{"compound": "cubic LiF(100) with a tetragonal TiGa3(101) overlayer", "method": "ML-r²SCAN+rVV10", "remark": "this method failed a lab check", "work of separation [J m⁻²]": 0.32}
{"compound": "I4/mmm Sr4P2O(001) on R3m KNO3(11-20)", "method": "ML-r²SCAN+rVV10", "remark": "this method failed a lab check", "work of separation [J m⁻²]": 0.48}
{"compound": "Fm-3m GeTe(110) on Pm-3m SrTiO3(100)", "method": "ML-r²SCAN+rVV10", "remark": "this method failed a lab check", "work of separation [J m⁻²]": 0.51}
{"compound": "tetragonal SmSF(001) with an orthorhombic BaSiN2(010) overlayer", "method": "ML-r²SCAN+rVV10", "remark": "this method failed a lab check", "work of separation [J m⁻²]": 0.47}
{"compound": "tetragonal InGaP2(100) [zincblende (110)] with a cubic MgS(100) overlayer, lattice match 2", "method": "ML-r²SCAN+rVV10", "remark": "this method failed a lab check", "work of separation [J m⁻²]": 0.46}
{"compound": "orthorhombic AlInN2(100) [wurtzite (11-20)] with a cubic ZnTe(110) overlayer", "method": "ML-r²SCAN+rVV10", "remark": "this method failed a lab check", "work of separation [J m⁻²]": 0.85}
{"compound": "orthorhombic GeAsSe(001) with a cubic PtSn2(111) overlayer", "method": "ML-r²SCAN+rVV10", "remark": "this method failed a lab check", "work of separation [J m⁻²]": 0.35}
{"compound": "rhombohedral MoS2(0001) with a rhombohedral Bi(01-12) overlayer", "method": "ML-r²SCAN+rVV10", "remark": "this method failed a lab check", "work of separation [J m⁻²]": 0.33}
{"compound": "tetragonal InGaSb2(100) [zincblende (110)] with a tetragonal AgGaS2(101) overlayer", "method": "ML-r²SCAN+rVV10", "remark": "this method failed a lab check", "work of separation [J m⁻²]": 0.60}
{"compound": "tetragonal CuInTe2(110) with a cubic Na2O(111) overlayer", "method": "ML-r²SCAN+rVV10", "remark": "this method failed a lab check", "work of separation [J m⁻²]": 0.42}
{"compound": "tetragonal MgF2(110) with a tetragonal Mo5Si3(110) overlayer", "method": "ML-r²SCAN+rVV10", "remark": "this method failed a lab check", "work of separation [J m⁻²]": 0.68}
{"compound": "cubic ZnAl2S4(100) with a cubic Nb(100) overlayer", "method": "ML-r²SCAN+rVV10", "remark": "this method failed a lab check", "work of separation [J m⁻²]": 2.58}